Values estimated by a neural network for real and hypothetical materials (not first-principles results)

a-Zn26.8In10.9Al4.5Ga3.2O54.6 / ML-r2SCAN+rVV10 (remark: a learned potential made the glass) / formation energy: -1.82 eV atom⁻¹
amorphous silicon-arsenic-antimony (38 at.% Si, 39 at.% As and 23 at.% Sb) / ML-r2SCAN+rVV10 (remark: a learned potential made the glass) / formation energy: 0.09 eV atom⁻¹
a-Zn28.8In14.2Al2.7O54.2 / ML-r2SCAN+rVV10 (remark: a learned potential made the glass) / formation energy: -1.73 eV atom⁻¹
amorphous Ge37P19Se40Ga4 / ML-r2SCAN+rVV10 (remark: a learned potential made the glass) / formation energy: -0.09 eV atom⁻¹